# Properties predicted by machine learning for known or invented materials (not first-principles results)

Q: What does ML-r2SCAN+rVV10 give for Im-3m Mo(110) on Fm-3m NdSb(100) (remark: this method failed a lab check)?
A: The work of separation per unit area is 2.5 J/m².

Task: estimate the ML-r2SCAN+rVV10 result for MgSiN$_2$(100) deposited on ZnWO$_4$(010) (remark: this method failed a lab check).
Answer: work of separation per unit area 2.1 J/m²

Task: estimate the ML-r2SCAN+rVV10 result for P63/mmc TaS2(0001) on P42/mnm ZnSb2O6(100) (remark: this method failed a lab check).
Answer: work of separation per unit area 0.3 J/m²

Q: What does ML-r2SCAN+rVV10 give for tetragonal YSi$_2$(001) deposited on AlAs(110) (remark: this method failed a lab check)?
A: The work of separation per unit area is 0.9 J/m².

Q: What does ML-r2SCAN+rVV10 give for Al(110) deposited on In$_6$S$_7$(001) (remark: this method failed a lab check)?
A: The work of separation per unit area is 0.9 J/m².

Task: estimate the ML-r2SCAN+rVV10 result for Nd$_2$O$_2$Te(103) deposited on Lu$_2$SiO$_5$(20$\bar{1}$) (remark: this method failed a lab check).
Answer: work of separation per unit area 1.3 J/m²

Task: estimate the ML-r2SCAN+rVV10 result for P63/mcm Zr5Si3(10-10) on Pnma La2TiO5(001) (remark: this method failed a lab check).
Answer: work of separation per unit area 2.2 J/m²

Task: estimate the ML-r2SCAN+rVV10 result for MgCu$_2$(110) deposited on MoO$_3$(100) (remark: this method failed a lab check).
Answer: work of separation per unit area 2.3 J/m²

Task: estimate the ML-r2SCAN+rVV10 result for K$_3$OI(110) deposited on ZrS$_2$(0001) (remark: this method failed a lab check).
Answer: work of separation per unit area 0.5 J/m²

Q: What does ML-r2SCAN+rVV10 give for P63/mmc AuSn(10-11) on Fm-3m RbI(100) (remark: this method failed a lab check)?
A: The work of separation per unit area is 0.4 J/m².

Q: What does ML-r2SCAN+rVV10 give for MoN(10$\bar{1}$1) deposited on PtAl(100) (remark: this method failed a lab check)?
A: The work of separation per unit area is 2.9 J/m².

Task: estimate the ML-r2SCAN+rVV10 result for Fm-3m SrF2(111) on P2/c ZnWO4(010) (remark: this method failed a lab check).
Answer: work of separation per unit area 0.6 J/m²

Task: estimate the ML-r2SCAN+rVV10 result for NbTe$_2$(20$\bar{1}$) deposited on RhSi(100) (remark: this method failed a lab check).
Answer: work of separation per unit area 1.0 J/m²

Q: What does ML-r2SCAN+rVV10 give for ZnTe(110) deposited on SbI$_3$(0001) (remark: this method failed a lab check)?
A: The work of separation per unit area is 0.2 J/m².

Task: estimate the ML-r2SCAN+rVV10 result for P63/mmc MoS2(0001) on P-4m2 Ga2AsP(100) [zincblende (110)] (remark: this method failed a lab check).
Answer: work of separation per unit area 0.3 J/m²

Task: estimate the ML-r2SCAN+rVV10 result for Zr$_2$InN(0001) deposited on LaGa$_2$(10$\bar{1}$1) (remark: this method failed a lab check).
Answer: work of separation per unit area 3.0 J/m²

Q: What does ML-r2SCAN+rVV10 give for KLaS$_2$(10$\bar{1}$4) deposited on CdP$_2$(100) (remark: this method failed a lab check)?
A: The work of separation per unit area is 0.6 J/m².

Q: What does ML-r2SCAN+rVV10 give for Fm-3m Al(110) on Pnma GeS(001) (remark: this method failed a lab check)?
A: The work of separation per unit area is 0.8 J/m².

Task: estimate the ML-r2SCAN+rVV10 result for SrMg(110) deposited on hexagonal La(0001) (remark: this method failed a lab check).
Answer: work of separation per unit area 1.3 J/m²

Task: estimate the ML-r2SCAN+rVV10 result for P213 CoSi(110) on Fm-3m Li2O(111) (remark: this method failed a lab check).
Answer: work of separation per unit area 0.6 J/m²

Task: estimate the ML-r2SCAN+rVV10 result for Cu(111) deposited on Pd$_5$B$_2$(100) (remark: this method failed a lab check).
Answer: work of separation per unit area 3.2 J/m²

Task: estimate the ML-r2SCAN+rVV10 result for CoGa(110) deposited on NiB(010), lattice match 2 (remark: this method failed a lab check).
Answer: work of separation per unit area 2.8 J/m²

Task: estimate the ML-r2SCAN+rVV10 result for I4/mcm Mo5Si3(100) on P63/mcm Ti5Si3(0001) (remark: this method failed a lab check).
Answer: work of separation per unit area 4.6 J/m²

Q: What does ML-r2SCAN+rVV10 give for P42/mnm MnF2(100) on P63/mmc MoSe2(0001) (remark: this method failed a lab check)?
A: The work of separation per unit area is 0.3 J/m².

Task: estimate the ML-r2SCAN+rVV10 result for TaGe$_2$(0001) deposited on CuGaSe$_2$(110) (remark: this method failed a lab check).
Answer: work of separation per unit area 1.3 J/m²

Task: estimate the ML-r2SCAN+rVV10 result for Ta$_2$Ni(211) deposited on Ba$_2$HfS$_4$(110) (remark: this method failed a lab check).
Answer: work of separation per unit area 2.0 J/m²

Task: estimate the ML-r2SCAN+rVV10 result for Fm-3m BaS(100) on I4/mmm HfH2(101) (remark: this method failed a lab check).
Answer: work of separation per unit area 0.8 J/m²

Task: estimate the ML-r2SCAN+rVV10 result for Pd$_2$Si(10$\bar{1}$0) deposited on ilmenite-type CaSnO$_3$(01$\bar{1}$2), lattice match 2 (remark: this method failed a lab check).
Answer: work of separation per unit area 1.7 J/m²

Q: What does ML-r2SCAN+rVV10 give for MoSi$_2$(101) deposited on ZnAs$_2$(100) (remark: this method failed a lab check)?
A: The work of separation per unit area is 1.3 J/m².

Task: estimate the ML-r2SCAN+rVV10 result for TiSi$_2$(010) (Cmcm) deposited on Ho$_2$O$_3$(110) (remark: this method failed a lab check).
Answer: work of separation per unit area 1.7 J/m²

Q: What does ML-r2SCAN+rVV10 give for Co$_2$FeAl(100) deposited on Rh$_2$P(110) (remark: this method failed a lab check)?
A: The work of separation per unit area is 4.3 J/m².

Task: estimate the ML-r2SCAN+rVV10 result for ferroelectric orthorhombic HfO$_2$(100) deposited on RuAl$_2$(101) (remark: this method failed a lab check).
Answer: work of separation per unit area 1.8 J/m²